Surrogate-model predictions

When tetragonal Ta2Ni(110) with a cubic TiRu(111) overlayer is calculated with ML-predicted r2SCAN+rVV10, the work of separation is 5.08 J/m2.